Estimates for ideal, clean interfaces

formula & method & remark & ideal work of separation [J m-2] \\
\hline
AuSn(10-10) [P6₃/mmc]/HoTe(100) [Fm-3m] interface & surrogate r2SCAN+rVV10 & - & 1.28 \\
TaB₂(10-11) [P6/mmm]/Na(110) [Im-3m] interface & surrogate r2SCAN+rVV10 & - & 1.23 \\
Co₂FeAl(110) [Fm-3m]/Ni₃Ge(110) [Pm-3m] interface & surrogate r2SCAN+rVV10 & - & 4.26 \\
Pt₂Te₃(0001) [R-3m]/Ba₃As₁₄(010) [P2₁/c] interface & surrogate r2SCAN+rVV10 & this method failed a lab check: work of separation & 0.25 \\
Pd(100) [Fm-3m]/LaN(100) [Fm-3m] interface & surrogate r2SCAN+rVV10 & this method failed a lab check: work of separation & 2.42 \\
Pbcn Mo2C(010) on I4/mmm In(101) & surrogate r2SCAN+rVV10 & - & 2.63 \\
Fe(110) [Im-3m]/TaB₂(10-11) [P6/mmm] interface & surrogate r2SCAN+rVV10 & - & 3.95 \\
SrMoO₄(001) [I4₁/a]/CdCN₂(01-12) [R-3m] interface & surrogate r2SCAN+rVV10 & - & 0.57 \\
In(110) [I4/mmm]/TaP(001) [I4₁md] interface & surrogate r2SCAN+rVV10 & - & 3.29 \\
Co(0001) on CdF2(111) (fluorite structure) & surrogate r2SCAN+rVV10 & this method failed a lab check: a work of adhesion's change between two substrates & 0.85 \\
Zr₅Si₃(10-10) [P6₃/mcm]/CaP(10-10) [P-62m] interface & surrogate r2SCAN+rVV10 & this method failed a lab check: work of separation & 3.13 \\
Pd(100) [Fm-3m]/Pd₂B(010) [Pnnm] interface & surrogate r2SCAN+rVV10 & - & 3.28 \\
TaB(111) [Cmcm]/TiC(100) [Fm-3m] interface & surrogate r2SCAN+rVV10 & - & 3.35 \\
Al(100) [Fm-3m]/La₂Si₂O₇(001) [P2₁/c] interface & surrogate r2SCAN+rVV10 & this method failed a lab check: work of separation & 1 \\
ScRh₃(110) [Pm-3m]/FePt(100) [P4/mmm] interface & surrogate r2SCAN+rVV10 & - & 5.85 \\
SrVO₃(110) (cubic perovskite type) with a Sr(001) overlayer & surrogate r2SCAN+rVV10 & this method has passed no lab check, and failed one on pairs that react & 1.61 \\